Output of a DFT surrogate for materials that may not exist (not simulated directly):

When ThTe2I2 (2L) is calculated with ML-r²SCAN+rVV10 (remark: this method failed a lab check), the work of separation W_sep is 0.214 J/m2.
We ran ML-r²SCAN+rVV10 on a neutral Ag vacancy defect (Vac_Ag) in Ag2ZnGeSe2S2 in C2 (Ag-rich limit) and found that its defect formation enthalpy ΔH_f is 0.55 eV.
When Mg3Si in Pnma is calculated with ML-DFT-r2SCAN, the ħω_p is 3.36 eV.
When LiMgSbO4 in Pnma is calculated with ML-DFT-r2SCAN, the static ε_r is 11.1.
When Te-site Ti (Ti_Te) in BiAlTe3 in R3m is calculated with ML-DFT-HSE06 (remark: further charges may be stable), the (1−/0) charge transition level above the VBM is 0.52 eV.
When GaAl2Sb3 in P1 is calculated with ML-r²SCAN+rVV10, the predicted bandgap is 1.15 eV.
We ran ML-r²SCAN+rVV10 on YNdTe2 in P4/mmm (remark: 4f levels left out) and found that its predicted bandgap is 0.00 eV.
When the (110) surface of PmPd7As2 in Fm-3m is calculated with ML-DFT-r2SCAN, the surface energy per unit area is 1.12 J/m2.
When a neutral Se vacancy defect (Vac_Se) in MgZn4Se4S in Imm2 (Se-rich limit) is calculated with ML-DFT-HSE06, the defect formation enthalpy ΔH_f is 3.96 eV.
We ran ML-r²SCAN+rVV10 on CsScF3 in P63/mmc and found that its ħω_p is 1.98 eV.
When amorphous Ta78La11Si11 oxide is calculated with ML-r²SCAN+rVV10 (remark: a learned potential made the glass), the energy of formation is -3.10 eV/atom.
When TaPd2 on Ga2AsP(001) is calculated with ML-DFT-r2SCAN, the interfacial energy per unit area (γ_int) is 0.71 J/m2.
We ran ML-r²SCAN+rVV10 with HSE06 band edges on orthorhombic As2SO6 (001) contacted by trigonal Sc2C (0001) (remark: this method failed a lab check) and found that its n-type Schottky barrier height is 2.71 eV.
When V2FeNiSn2 in I-42d is calculated with ML-DFT-r2SCAN, the ΔH_f is -0.08 eV/atom.
When a (013)-oriented surface of CaCdHf2O6 in P21/m (from the bulk band edges) is calculated with ML-DFT-HSE06, the E_vac − E_VBM is 7.21 eV.
We ran ML-DFT-r2SCAN on the interchange of one Au atom and one In atom in La4InAu3 in I4/mmm (charge: 0) and found that its energy required to interchange two atoms on nearby lattice sites is 0.02 eV.
When Rb3Zn4InF12 in Im-3m is calculated with ML-r²SCAN+rVV10, the B_0 is 90 GPa.
We ran ML-DFT-r2SCAN on a (11-21)-oriented surface of MoMn3Ga2C2 in P3m1 and found that its workfunction is 4.32 eV.
When In0.5625Al0.1875Ga0.25As/In0.5Al0.5As0.5Sb0.5 on InP(001) is calculated with ML-HSE06 + spin-orbit coupling (remark: this method failed a lab check), the conduction band offset (In0.5Al0.5As0.5Sb0.5 relative to In0.5625Al0.1875Ga0.25As) is 0.64 eV.
When InAs0.4375P0.5625/Al0.8125Ga0.1875As0.3125P0.6875 on ZnSe0.75Te0.25(110) is calculated with ML-HSE06 + spin-orbit coupling (remark: this method failed a lab check), the valence band offset (InAs0.4375P0.5625 relative to Al0.8125Ga0.1875As0.3125P0.6875) is 0.56 eV.
When 1T-Li2NiO2 is calculated with ML-DFT-r2SCAN, the average LTC at 300 K excluding isotope scattering, from r2SCAN Boltzmann transport calculations is 18.4 W/(m K).
We ran ML-r²SCAN+U+rVV10 on a (102)-oriented surface of zinc orthovanadate (Zn3V2O8) in P21/c and found that its surface energy per unit area is 0.81 J/m2.
When hexagonal TaB2 (10-11) deposited on rhombohedral RbHoSe2 (0001) is calculated with ML-r²SCAN+rVV10 (remark: this method failed a lab check), the W_sep is 0.34 J/m2.
When β-Al1.5In0.25Ga0.25O3/β-AlGaO3 on β-Al0.25In0.25Ga1.5O3(001) is calculated with an ML model of a dielectric-dependent hybrid + spin-orbit coupling (remark: this method failed a lab check), the conduction band offset (β-AlGaO3 relative to β-Al1.5In0.25Ga0.25O3) is -0.01 eV.